Values estimated by a neural network for materials that may not exist:

Calculations on h-BN monolayer/Sb (01-12) with ML-r2SCAN+rVV10 with HSE06 band edges (remark: this method failed a lab check) yield a φBn of 3.00 eV.
With ML-r2SCAN+rVV10 with HSE06 band edges, we obtain for monolayer TiS3 on ZrC(100) (remark: this method failed a lab check) a φBn of 0.17 eV.
With ML-r2SCAN+rVV10 with HSE06 band edges, we obtain for monolayer ZrS3 on Cu(100) (remark: this method failed a lab check) a φBn of 0.25 eV.
Calculations on HfSe2 monolayer/NbSe2 with ML-r2SCAN+rVV10 with HSE06 band edges (remark: this method failed a lab check) yield a φBn of 0.88 eV.
With ML-r2SCAN+rVV10 with HSE06 band edges, we obtain for SnSe monolayer/Sn (100) (remark: this method failed a lab check) a φBn of 0.72 eV.
Calculations on PtSe2 monolayer/Co (0001) with ML-r2SCAN+rVV10 with HSE06 band edges (remark: this method failed a lab check) yield a φBn of 1.05 eV.
With ML-r2SCAN+rVV10 with HSE06 band edges, we obtain for monolayer GaS on RuAl(110) (remark: this method failed a lab check) a φBn of 0.89 eV.
Calculations on Bi2Te3 monolayer/Td-MoTe2 with ML-r2SCAN+rVV10 with HSE06 band edges (remark: this method failed a lab check) yield a φBn of -0.20 eV.
Calculations on monolayer α-In2Se3 (octahedral In down) on Al(100) with ML-r2SCAN+rVV10 with HSE06 band edges (remark: this method failed a lab check) yield a φBn of -0.01 eV.
With ML-r2SCAN+rVV10 with HSE06 band edges, we obtain for WSe2 monolayer/1T-TaSe2 (remark: this method failed a lab check) a φBn of 1.43 eV.
With ML-r2SCAN+rVV10 with HSE06 band edges, we obtain for MoSi2N4 monolayer/Ru (10-10) (remark: this method failed a lab check) a φBn of 0.13 eV.
Calculations on ZrS3 monolayer/TiN (100) with ML-r2SCAN+rVV10 with HSE06 band edges (remark: this method failed a lab check) yield a φBn of 0.15 eV.
With ML-r2SCAN+rVV10 with HSE06 band edges, we obtain for monolayer arsenene on Bi(0001) (remark: this method failed a lab check) a φBn of 0.52 eV.
Calculations on SnSe monolayer/Co (0001) with ML-r2SCAN+rVV10 with HSE06 band edges (remark: this method failed a lab check) yield a φBn of 0.72 eV.
Calculations on monolayer SnS on Ni(111) with ML-r2SCAN+rVV10 with HSE06 band edges (remark: this method failed a lab check) yield a φBn of 0.77 eV.
With ML-r2SCAN+rVV10 with HSE06 band edges, we obtain for PtS2 monolayer/Ti2CCl2 (remark: this method failed a lab check) a φBn of 0.49 eV.
With ML-r2SCAN+rVV10 with HSE06 band edges, we obtain for MoSi2N4 monolayer/Ti3C2Cl2 (remark: this method failed a lab check) a φBn of 1.24 eV.
Calculations on WSSe monolayer (S side down)/VN (100) with ML-r2SCAN+rVV10 with HSE06 band edges (remark: this method failed a lab check) yield a φBn of 0.24 eV.
Calculations on antimonene monolayer/Pb (110) with ML-r2SCAN+rVV10 with HSE06 band edges (remark: this method failed a lab check) yield a φBn of 0.64 eV.
Calculations on ZrS2 monolayer/VN (100) with ML-r2SCAN+rVV10 with HSE06 band edges (remark: this method failed a lab check) yield a φBn of 0.31 eV.
Calculations on SnS monolayer/Ru (10-11) with ML-r2SCAN+rVV10 with HSE06 band edges (remark: this method failed a lab check) yield a φBn of 0.66 eV.
Calculations on SnO monolayer/RhTe2 with ML-r2SCAN+rVV10 with HSE06 band edges (remark: this method failed a lab check) yield a φBn of 2.22 eV.
With ML-r2SCAN+rVV10 with HSE06 band edges, we obtain for h-BN monolayer/TiSe2 (remark: this method failed a lab check) a φBn of 3.99 eV.
With ML-r2SCAN+rVV10 with HSE06 band edges, we obtain for SnS monolayer/Ga (010) (remark: this method failed a lab check) a φBn of 0.89 eV.
Calculations on InSe monolayer/TiN (110) with ML-r2SCAN+rVV10 with HSE06 band edges (remark: this method failed a lab check) yield a φBn of 0.64 eV.
Calculations on ZrS2 monolayer/PdTe2 with ML-r2SCAN+rVV10 with HSE06 band edges (remark: this method failed a lab check) yield a φBn of 0.30 eV.
Calculations on monolayer PbI2 on Rh(100) with ML-r2SCAN+rVV10 with HSE06 band edges (remark: this method failed a lab check) yield a φBn of 1.19 eV.
Calculations on monolayer BiOBr on VSe2 with ML-r2SCAN+rVV10 with HSE06 band edges (remark: this method failed a lab check) yield a φBn of 0.34 eV.
Calculations on monolayer GaS on IrTe2 with ML-r2SCAN+rVV10 with HSE06 band edges (remark: this method failed a lab check) yield a φBn of 1.30 eV.
With ML-r2SCAN+rVV10 with HSE06 band edges, we obtain for SnO monolayer/RuO2 (110) (remark: this method failed a lab check) a φBn of 2.32 eV.
With ML-r2SCAN+rVV10 with HSE06 band edges, we obtain for arsenene monolayer/Ca2N (remark: this method failed a lab check) a φBn of 0.56 eV.
Calculations on WSSe monolayer (Se side down)/NiSi2 (111) with ML-r2SCAN+rVV10 with HSE06 band edges (remark: this method failed a lab check) yield a φBn of 1.13 eV.